Estimated by a model fitted to DFT

surrogate r2SCAN+rVV10 gives cubic lanthanum monoselenide (100)/zircon-type hafnium silicate (110) (remark: this method failed a lab check: work of separation) a work of separation W_sep of 0.79 J m⁻².
surrogate r2SCAN+rVV10 predicts that Ibam V6Si5(010) on P4/mmm PdHg(101) has a work of separation W_sep of 2.77 J m⁻².